Crystal & Space group & Case & Method & Remark & Result \\
\hline
HfZrSi & #127 & - & ML-r²SCAN & - & predicted energy band gap 0.00 eV \\
Ba3Zr2TiO9 & Cm & - & ML-r²SCAN & - & high-frequency relative permittivity 4.80 \\
amorphous Si$_{0.44}$Y$_{0.38}$Sc$_{0.11}$Ti$_{0.07}$O$_{1.76}$ & - & - & ML-HSE06 & a learned potential made the glass & predicted E$_{gap}$ (incl. tail states) 4.87 eV \\
HfFeH$_{6}$ & #166 & - & ML-r²SCAN & - & m$_{e}$* 0.82 m0 \\
Ba$_{2}$ZnTeSe$_{2}$S$_{3}$ & #6 & - & ML-r2SCAN+rVV10 & - & predicted energy band gap 1.12 eV \\
amorphous Mo$_{0.66}$B$_{0.24}$Zr$_{0.1}$ & - & - & ML-r²SCAN & a learned potential made the glass & formation energy 0.02 eV atom⁻¹ \\
Pd4H14N2O16Se6Zn2 & P-1 & - & ML-r2SCAN+rVV10 & - & m$_{e}$* 2.47 m0 \\
LaLuO$_{3}$–Sr$_{0.5}$Ba$_{0.5}$HfO$_{3}$ heterointerface, strained to NdScO$_{3}$ (001) & - & - & an ML model of a dielectric-dependent hybrid + SOC & this method failed a lab check & valence band offset (first layer relative to the second layer) 0.91 eV \\
Ba$_{2}$PdAg$_{3}$In$_{4}$ & #115 & - & ML-r²SCAN & - & free-carrier plasma frequency 4.32 eV \\
BAl$_{4}$As$_{5}$ & #44 & - & ML-r2SCAN+rVV10 & - & modulus of rigidity 52 GPa \\
Sn$_{2}$PO$_{4}$ & #5 & - & ML-HSE06 & - & predicted energy band gap 0.98 eV \\
SnYPd$_{6}$ & #187 & - & ML-r²SCAN & - & free-carrier plasma frequency 3.78 eV \\
chalcopyrite MnGeAs$_{2}$ & - & $\mathrm{V_{As}}$ & ML-HSE06 & further charges may be stable & trap level E$_{t}$ − E$_{v}$ (-/0) 0.55 eV \\
BaCa$_{2}$Mg$_{6}$As$_{6}$O$_{24}$ & #14 & $\mathrm{Mg_{Ba}}$ & ML-r2SCAN with HSE06 band edges & further charges may be stable & trap level E$_{t}$ − E$_{v}$ (0/+) 1.16 eV \\
Cs2Tb2MgMnSe6 & Cmcm & - & ML-r2SCAN+rVV10 & 4f levels left out & predicted energy band gap 2.09 eV \\
SnMn2S4 & Fd-3m & (110) surface & ML-r2SCAN+rVV10 & - & surface energy per unit area 0.65 J/m2 \\
Sr8As7O22 & C2/m & neutral Sr vacancy, Sr-rich & ML-r2SCAN+U & - & E$_{form}$ 7.12 eV \\
K$_{4}$Li$_{2}$Mn$_{2}$ReMoP$_{6}$ & #148 & - & ML-r²SCAN & - & bulk modulus B$_{0}$ 33.7 GPa \\
monoclinic Bi$_{2}$In$_{4}$S$_{9}$ (001)/cubic AlP (110) junction & - & - & ML-r2SCAN+rVV10 & this method failed a lab check & work of separation per unit area 1.11 J/m2 \\
InAs–Ga$_{0.8125}$In$_{0.1875}$As heterointerface, strained to In$_{0.375}$Al$_{0.625}$As (001) & - & - & ML-HSE06 + SOC & this method failed a lab check & conduction band offset (second layer relative to the first layer) 0.30 eV \\
Cu$_{2}$Ta$_{2}$O$_{7}$ & #15 & 300 K & ML-r²SCAN & - & lattice thermal conductivity without isotope scattering 3.13 W/(m K) \\
Ag (001) on top of orthorhombic perovskite-type CaZrO$_{3}$ (001) & - & - & ML-r2SCAN+rVV10 with HSE06 band edges & - & φ$_{Bn}$ 2.01 eV \\
RuNCl3F3 & P21/c & (100) surface & ML-r²SCAN & - & VBM depth below vacuum 7.63 eV \\
Sb(BF4)F4 & Cmcm & - & ML-r2SCAN+rVV10 & - & formation enthalpy -2.68 eV atom⁻¹ \\